Please note that all values here are machine-learned estimates of the indicated method's results, not actual calculations or measurements. Some random noise has been added.

Modelling the dopant-decorated vacancy Be2Si2V in diamond-cubic Ge with estimated HSE06 hybrid DFT, one finds that the overall cluster binding energy (all species neutral, positive when more stable than the fully separated parts) is 1.0 eV.
Evaluating the association energy for neutral pair from neutral constituents (energy cost of separating the pair) for the Br-S pair (Br_Si–S_i) in zinc-blende SiGe (F-43m, no. 216, ordered alloy phase) with estimated HSE06 hybrid DFT gives 2.3 eV.
For the total binding energy (energy released on assembling the neutral cluster from isolated neutral defects) of the CGeV cluster in diamond cubic Si (Fd3̄m), estimated HSE06 hybrid DFT yields 1.3 eV.
If you need the Eb for neutral pair from neutral constituents (energy cost of separating the pair) for a P-on-Ge substitution adjacent to a Sc-on-Si substitution in zinc blende Si0.5Ge0.5 (an ordered alloy), estimated HSE06 hybrid DFT gives about 2.49 eV.
Method: estimated HSE06 hybrid DFT; property: total binding energy (neutral cluster relative to all its separate neutral parts, positive if bound); structure: a single Bi2Te2V defect in germanium; value: 7.89 eV.
Note on the complex formed when an extra Fe atom between lattice sites joins a monovacancy with one Al substituted in its first shell in diamond-cubic Ge: trapping energy (energy released when the neutral cluster binds one more neutral interstitial) with estimated HSE06 hybrid DFT is 2.7 eV.
In this work, the binding energy (positive if they attract) (between neutral defects) for B on Si's site next to interstitial Fe in zinc-blende SiGe (F-43m, an ordered alloy) at the estimated HSE06 hybrid DFT level is 1.4 eV.
The complex binding energy (energy cost of separating the pair) for neutral defects obtained with estimated HSE06 hybrid DFT for the (Ta_Si–V_Ge) defect complex in zinc-blende Si0.5Ge0.5 (compositionally ordered alloy) is 2.9 eV.
